Machine-learning estimates, not calculations

a P4$_2$/nmc HfO$_2$(001)/P6$_3$/mmc BaAgSb(10$\bar{1}$0) junction was studied in ML-predicted r²SCAN+rVV10, where its work of separation equals 0.61 J m-2.

Pm-3m RbHgF3(100) on P4/nmm BaHI(001) was studied in ML-predicted r²SCAN+rVV10, where its work of separation equals 0.83 J m-2.

Within ML-predicted r²SCAN+rVV10, a Pm$\bar{3}$m YbIn(111)/P6$_3$/mmc Nb$_4$AlC$_3$(0001) junction is found to have a work of separation of 2.84 J m-2.

Within ML-predicted r²SCAN+rVV10, Rh(001) on Sr-ended SrZrO3(010) (orthorhombic perovskite structure) (remark: this method failed a lab check: a work of adhesion's change between two substrates) is found to have a work of separation of 1.35 J m-2.

Pm-3m BaZrO3(100) on Pnnm OsSb2(101) was studied in ML-predicted r²SCAN+rVV10, where its work of separation equals 1.15 J m-2.

Within ML-predicted r²SCAN+rVV10, a P2$_1$/c MoO$_2$(100)/R$\bar{3}$ MgPSe$_3$(0001) junction (remark: this method failed a lab check: work of separation) is found to have a work of separation of 0.41 J m-2.

an I$\bar{4}$2d CuGaS$_2$(110)/Pm$\bar{3}$m LaAlO$_3$(110) junction was studied in ML-predicted r²SCAN+rVV10, where its work of separation equals 1.33 J m-2.

Within ML-predicted r²SCAN+rVV10, a Fm$\bar{3}$m GeTe(100)/I$\bar{4}$ Cu$_2$ZnGeTe$_4$(001) junction is found to have a work of separation of 0.77 J m-2.

Pm-3m CoAl(110) on Fm-3m TbAs(100) was studied in ML-predicted r²SCAN+rVV10, where its work of separation equals 2.02 J m-2.

Within ML-predicted r²SCAN+rVV10, a P6/mmm TiB$_2$(10$\bar{1}$2)/Pm$\bar{3}$m TiRu(110) junction is found to have a work of separation of 4.48 J m-2.

Within ML-predicted r²SCAN+rVV10, P-31m BaSb2O6(11-20) on P-1 HfZrO4(110) [baddeleyite (110)] is found to have a work of separation of 1.37 J m-2.

Within ML-predicted r²SCAN+rVV10, an I4/mmm Gd$_2$BiO$_2$(101)/Pm$\bar{3}$m VRh$_3$(100) junction is found to have a work of separation of 2.54 J m-2.

a Fm$\bar{3}$m ScS(100)/Fd$\bar{3}$m YIr$_2$(100) junction was studied in ML-predicted r²SCAN+rVV10, where its work of separation equals 2.36 J m-2.

Within ML-predicted r²SCAN+rVV10, Fm-3m CaF2(110) on Fm-3m K2Se(111) is found to have a work of separation of 0.37 J m-2.

Within ML-predicted r²SCAN+rVV10, a R$\bar{3}$m PtCoO$_2$(01$\bar{1}$2)/Pm$\bar{3}$m NbO(110) junction is found to have a work of separation of 2.5 J m-2.

Within ML-predicted r²SCAN+rVV10, P42/mnm MoO2(001) on P-6m2 ZrTe(10-10) is found to have a work of separation of 0.77 J m-2.

wurtzite-type BeO(10$\bar{1}$0) covered by Ca(111) was studied in ML-predicted r²SCAN+rVV10 (remark: this method failed a lab check: a work of adhesion's change between two substrates), where its work of separation equals 0.49 J m-2.

Within ML-predicted r²SCAN+rVV10, a Pm$\bar{3}$m TbMg(110)/I4/mmm WSi$_2$(101) junction is found to have a work of separation of 3.08 J m-2.

Within ML-predicted r²SCAN+rVV10, a P4/mmm Sr$_2$Nb$_5$O$_9$(001)/Pm$\bar{3}$m HfRu(100) junction is found to have a work of separation of 2.48 J m-2.

Within ML-predicted r²SCAN+rVV10, a C2/c Ta$_6$S(001)/C2/c NdNbO$_4$(010) junction (remark: this method failed a lab check: work of separation) is found to have a work of separation of 1.93 J m-2.

Within ML-predicted r²SCAN+rVV10, a Fm$\bar{3}$m NdS(100)/F$\bar{4}$3m NbFeSb(110) junction (remark: this method failed a lab check: work of separation) is found to have a work of separation of 1.72 J m-2.

Fmmm Cs2P3(111) on I-42m Cu2CdSiTe4(001) was studied in ML-predicted r²SCAN+rVV10, where its work of separation equals 0.42 J m-2.

Within ML-predicted r²SCAN+rVV10, a P6$_3$/mmc CuS(0001)/P6$_3$/m Sr$_3$GaN$_3$(0001) junction (remark: this method failed a lab check: work of separation) is found to have a work of separation of 1.41 J m-2.

Within ML-predicted r²SCAN+rVV10, a Pm$\bar{3}$m TiTc(100)/P2$_1$2$_1$2$_1$ ZnO$_2$H$_2$(001) junction (remark: this method failed a lab check: work of separation) is found to have a work of separation of 1.94 J m-2.

Within ML-predicted r²SCAN+rVV10, a Fm$\bar{3}$m LaSe(100)/Fd$\bar{3}$m Fe$_3$O$_4$(100) junction is found to have a work of separation of 2.01 J m-2.

Cm ScAl3N4(010) [wurtzite (11-20)] on Pnma LaInO3(110) was studied in ML-predicted r²SCAN+rVV10, where its work of separation equals 2.35 J m-2.

a P4/mmm MnAl(001)/Fd$\bar{3}$m SrPd$_2$(100) junction was studied in ML-predicted r²SCAN+rVV10, where its work of separation equals 3.05 J m-2.

Within ML-predicted r²SCAN+rVV10, R-3m PdCoO2(01-12) on I4/mmm TaNi2(001) is found to have a work of separation of 2.92 J m-2.

P63/mmc PdTe(0001) on F-43m GaAs(111)A was studied in ML-predicted r²SCAN+rVV10 (remark: this method failed a lab check: work of separation), where its work of separation equals 1.63 J m-2.

a Pm$\bar{3}$m SrTl(100)/I4/mmm In(110) junction was studied in ML-predicted r²SCAN+rVV10, where its work of separation equals 1.38 J m-2.

Within ML-predicted r²SCAN+rVV10, Pm-3m LiTl(100) on F-43m BeSe(100) (remark: this method failed a lab check: work of separation) is found to have a work of separation of 1.12 J m-2.

Within ML-predicted r²SCAN+rVV10, a Fm$\bar{3}$m Ag(100)/Pnma Ca$_3$SiO(001) junction (remark: this method failed a lab check: work of separation) is found to have a work of separation of 1.17 J m-2.